Machine-learning estimates, not calculations

| crystal | theory | remark | ideal work of separation [J/m²] |
|---|---|---|---|
| I41/amd Mo2N(101) on I4/mmm TaNi2(112) | ML-estimated r2SCAN+rVV10 | - | 5.71 |
| P63/mmc Co(0001) on Fm-3m SrS(100) | ML-estimated r2SCAN+rVV10 | this method failed a lab check: work of separation | 0.93 |
| Fm-3m YB12(110) on Im-3m Ta(110) | ML-estimated r2SCAN+rVV10 | - | 5.47 |
| Al(111) on a RhSi(110) substrate | ML-estimated r2SCAN+rVV10 | this method has passed no lab check, and failed one on pairs that react | 2.26 |
| Fm-3m DyH2(111)/P2/c GdTaO4(001) junction | ML-estimated r2SCAN+rVV10 | this method failed a lab check: work of separation | 1.28 |
| Pa-3 PdAs2(110)/R-3m PtTe(0001) junction | ML-estimated r2SCAN+rVV10 | - | 0.67 |
| P2/c InNbO4(010) on P63/mmc LiO(0001) | ML-estimated r2SCAN+rVV10 | - | 1.08 |
| P4/mmm CuAu(101)/Pnma Ca2Ge(100) junction | ML-estimated r2SCAN+rVV10 | this method failed a lab check: work of separation | 1.58 |
| Mo(110) on a KBr(001) substrate | ML-estimated r2SCAN+rVV10 | this method failed a lab check: a work of adhesion's change between two substrates | 0.52 |
| P6_3/mmc CuS(0001)/P6_3/mmc La(0001) junction | ML-estimated r2SCAN+rVV10 | - | 4.36 |
| P4_2/mnm Bi2MgO6(100)/Pmc2_1 ScAlN2(010) [wurtzite (10-10)] junction | ML-estimated r2SCAN+rVV10 | - | 3 |
| Pm-3m ScPt3(111)/Fm-3m Pt(111) junction | ML-estimated r2SCAN+rVV10 | - | 4.4 |